# Properties predicted by machine learning

Task: estimate the ML-DFT (LDA) result for Yb3TlZr (Pm-3m).
Answer: elastic modulus 75 GPa